formula  space group  theory  Abbe number
C₂₆H₃₆Cd₂N₂S₆  P-1  ML-r2SCAN+rVV10 shifted to the HSE06 gap  21.6
C9H12SnN2O7  C2/c  ML-r2SCAN+rVV10 shifted to the HSE06 gap  36.8
BeCs₂Se₂  P2₁/c  ML-r2SCAN+rVV10 shifted to the HSE06 gap  18.0
Rb4I2BrF  P2/m  ML-r2SCAN+rVV10 shifted to the HSE06 gap  32.8
nickel molybdate  P2/c  ML-r2SCAN+U with independent particles and r2SCAN+U's gap  14.5
MgSiTe₃  P2₁/m  ML-r2SCAN+rVV10 shifted to the HSE06 gap  8.6
SiTeO₅  C2/c  ML-r2SCAN+rVV10 shifted to the HSE06 gap  43.5
IrNiNaF₆  Imma  ML-r2SCAN+U shifted to the HSE06 gap  37.7